Li₂MnV₂NiO₈ (P2₁/m) by ML-r2SCAN+U -> universal anisotropy 0.164
DyGa3(BO3)4 (Imma) by ML-DFT-r2SCAN -> universal anisotropy 0.84
potassium europium sulfide KEuS₂ (R3̄m) by ML-r2SCAN+rVV10 -> universal anisotropy 0.69
K3Cu8Ge6 (C2/m) by ML-DFT-r2SCAN -> universal anisotropy 1.18
strontium copper silicide SrCu₆Si₄ (P6̄m2) by ML-DFT-r2SCAN -> universal anisotropy 0.155
Co₃Pd₃N₄O₂ (P6₃/mmc) by ML-r2SCAN+U -> universal anisotropy 0.93
Sc₃TaAl₃Ga₂ intermetallic (P6̄2m) by ML-DFT-r2SCAN -> universal anisotropy 0.53
Sc2TiSi2 (C2/m) by ML-DFT-r2SCAN -> universal anisotropy 0.279
lanthanum nickel germanide LaNi₂Ge₂ (I4/mmm) by ML-DFT-r2SCAN -> universal anisotropy 0.34
Zn2Ag6GeRh15 (Cmmm) by ML-DFT-r2SCAN -> universal anisotropy 0.77
Ti3Mg3PtAl2 (P-62m) by ML-DFT-r2SCAN -> universal anisotropy 0.59
Ti₄RePd₃ intermetallic (P4/mmm) by ML-DFT-r2SCAN -> universal anisotropy 1.19